Values estimated by a neural network for known or invented materials.

compound  space group  system  method  remark  result
Ag with Y in solid solution (900 K)  -  -  ML-DFT-r2SCAN  -  ΔG_seg (bulk → GB) -0.36 eV
AlGaSb (Al content 68.75%)/InGaSb (In content 6.25%) heterojunction (substrate: GaSb(001))  -  -  ML-HSE06+SOC  this method failed a lab check  CBO (In₀.₀₆₂₅Ga₀.₉₃₇₅Sb relative to Al₀.₆₈₇₅Ga₀.₃₁₂₅Sb) -0.51 eV
WReC₈  P6̄m2  -  ML-DFT-r2SCAN  -  incompressibility 338 GPa
MoNi₃ on GaN(0001)  -  -  ML-r²SCAN with HSE06 band edges  this method failed a lab check  n-type Schottky barrier height 1.01 eV
Sr₂MgUO₆  Fm3̄m  Mg–U exchange defect, charge: 0  ML-DFT-r2SCAN  -  formation energy of a close antisite pair 4.02 eV
Cs₂NaAlF₆  R3̄m  -  ML-DFT-r2SCAN  -  ε_s 6.29
Pt₂Ag₄Au₅  C2/m  (201̄) face  ML-DFT-r2SCAN  -  surface energy σ 1.07 J m⁻²
monolayer PtSe2 on Au(111)  -  -  ML-r²SCAN+rVV10  -  ideal work of separation (unrelaxed) 0.80 J m⁻²
Ca₃MgO₄  P4/mmm  (113) face, from the bulk band edges  ML-DFT-r2SCAN  -  IP 4.31 eV
Sr₁₈Ni₆O₂₉  Pmmm  -  ML-DFT-r2SCAN  -  predicted electronic band gap 0.00 eV
Ta(110)/LiF(110) (rock salt structure) interface  -  -  ML-r²SCAN+rVV10 with HSE06 band edges  -  n-type Schottky barrier height 4.87 eV
non-crystalline silicon phosphorus calcium lanthanum oxide (Si₀.₆₆P₀.₁₆Ca₀.₁₁La₀.₀₇O₁.₉₃₅)  -  -  ML-r²SCAN+rVV10  a learned potential made the glass  ρ 2.70 g/cc
Hf₂ZrInC  Cmcm  -  ML-DFT-HSE06  -  predicted electronic band gap 0.00 eV
ZnZrN₂  P3m1  -  ML-DD-RSH-CAM with spin-orbit coupling  -  predicted electronic band gap 3.41 eV
amorphous Si62Ti17B14Lu7 oxide  -  -  ML-DFT-r2SCAN  a learned potential made the glass  dielectric constant κ (static) 5.68
ZnGeMoO6  P312  (11-22) surface  ML-DFT-r2SCAN  -  surface energy σ 0.67 J m⁻²
non-crystalline silicon aluminum yttrium oxide (Si₀.₆₃Al₀.₂₄Y₀.₁₃O₁.₈₁₅)  -  -  ML-r²SCAN+rVV10  a learned potential made the glass  E 80 GPa
Cr(110) on ZnWO4(010) (wolframite structure)  -  -  ML-r²SCAN+rVV10 with HSE06 band edges  -  n-type Schottky barrier height 0.41 eV
Mg₄Sn₄SeS₇O₃₂  Pmmm  -  ML-DFT-r2SCAN  -  effective mass of holes 5.9 mₑ
Al0.5625Ga0.4375P0.6875Sb0.3125/AlAs0.5625P0.4375 on Al0.4375Ga0.5625As(001)  -  -  ML-HSE06+SOC  this method failed a lab check  CBO (AlAs₀.₅₆₂₅P₀.₄₃₇₅ relative to Al₀.₅₆₂₅Ga₀.₄₃₇₅P₀.₆₈₇₅Sb₀.₃₁₂₅) -0.27 eV
CaZr₀.₂₅Ti₀.₇₅O₃/NaSbO₃ heterojunction (substrate: SrTiO₃(001))  -  -  an ML model of a dielectric-dependent hybrid+SOC  this method failed a lab check  VBO (CaZr₀.₂₅Ti₀.₇₅O₃ relative to NaSbO₃) 0.75 eV
In₃Cu₂Se₇S₃  C2/c  -  ML-DFT-r2SCAN  -  incompressibility 31.0 GPa
ScPd₂Au₄  C2/m  -  ML-DFT-r2SCAN  -  incompressibility 152 GPa
Mg2CdSiHgSe6  I-4  -  ML-r²SCAN+rVV10  without LO-TO splitting  highest Γ-point phonon frequency 401 cm^-1
Ca₂Pd₂Cu₄P  I4/mmm  -  ML-DFT-r2SCAN  -  E_f -0.46 eV per atom
non-crystalline Ti₂₃Si₁₂.₁Al₂.₆O₃₈.₆N₂₃.₇  -  -  ML-r²SCAN with HSE06's shift  a learned potential made the glass; this method failed a lab check  predicted Tauc band gap 3.31 eV
Li₂W₂O₅  P2₁/c  -  ML-r²SCAN+rVV10  -  effective mass of holes 2.28 mₑ
TaWZn₂  P2₁/m  (001) face  ML-DFT-r2SCAN  -  surface energy σ 1.29 J m⁻²
non-crystalline Si₂₄.₆Mg₁₇.₁O₄₁.₉N₁₆.₃  -  -  ML-DFT-r2SCAN  a learned potential made the glass  predicted electronic band gap taking tail states into account 3.39 eV
SbZr₂Ni₂Au₂As₄  P1̄  -  ML-DFT-HSE06  -  predicted electronic band gap 0.00 eV
SrSb3Sn2  C2/m  (100) surface  an ML model of the study of adsorption in HSE06+D4 (starting from r²SCAN+rVV10's structures)  -  E_ads of CO (HSE06+D4) -0.32 eV
NH₄AlPO₄F  P2₁3  (100) face, from the bulk band edges  ML-DFT-r2SCAN  -  IP 7.68 eV